Task: estimate the ML-r²SCAN+rVV10 with HSE06 band edges result for monolayer ZrSe2 on TaSe2 (remark: this method failed a lab check).
Answer: electron barrier height 0.64 eV

Q: What does ML-r²SCAN+rVV10 with HSE06 band edges give for ML Sb2Te3 supported on TiN(100) (remark: this method failed a lab check)?
A: The electron barrier height is -0.45 eV.

Q: What does ML-r²SCAN+rVV10 with HSE06 band edges give for ML h-BN supported on NiSi2(110) (remark: this method failed a lab check)?
A: The electron barrier height is 3.38 eV.

Q: What does ML-r²SCAN+rVV10 with HSE06 band edges give for ML BiOI supported on PdBi2 (remark: this method failed a lab check)?
A: The electron barrier height is -0.48 eV.